amorphous SiO2/HfO2 with an oxide layer of Nb, at 10.9×10¹⁴ cations/cm² by ML-r2SCAN (remark: a learned potential made the glass; this method failed a lab check; the HfO2 is largely crystalline) → ΔV_th -0.238 V
TlFrP2Se4 in P6_3mc by ML-HSE06 → predicted band gap 2.19 eV
C5H12N8O8 in I-4, O vacancy hopping, ion charge: -2, path: the easiest by ML-r2SCAN on a learned potential's paths → diffusion barrier 0.95 eV
Mn2Co3Ag11Sb5 in P42/m by ML-PBEsol, from the Fermi surface → mean plasma frequency 2.59 eV